Surrogate-model predictions

* SiO2(10-10) (P3_221) covered by BaPd(111) (Cmcm): surrogate r²SCAN+rVV10 (remark: this method failed a lab check: work of separation) ideal work of separation (W_sep) 2.43 J m⁻²
* InGaP2(100) (P-4m2) [zincblende (110)] covered by B13C2(01-12) (R-3m): surrogate r²SCAN+rVV10 (remark: this method failed a lab check: work of separation) ideal work of separation (W_sep) 2.16 J m⁻²
* VIr3(100) (Pm-3m) covered by MgPd(110) (Pm-3m): surrogate r²SCAN+rVV10 ideal work of separation (W_sep) 3.8 J m⁻²
* ErMg(110) (Pm-3m) covered by SrPd2(110) (Fd-3m): surrogate r²SCAN+rVV10 ideal work of separation (W_sep) 2.89 J m⁻²
* AuBr(001) (P4_2/ncm) covered by As2O5(100) (P2_12_12_1): surrogate r²SCAN+rVV10 ideal work of separation (W_sep) 0.34 J m⁻²
* BN(0001) (P6_3/mmc) covered by Ba3MgNb2O9(0001) (P-3m1): surrogate r²SCAN+rVV10 ideal work of separation (W_sep) 0.51 J m⁻²
* SrMg2Sb2(0001) (P-3m1) covered by Ru(10-11) (P6_3/mmc): surrogate r²SCAN+rVV10 (remark: this method failed a lab check: work of separation) ideal work of separation (W_sep) 2.11 J m⁻²
* Hf(0001)/MoN(10−11) interface: surrogate r²SCAN+rVV10 (remark: this method has passed no lab check, and failed one on pairs that react) separation work 4.68 J m⁻²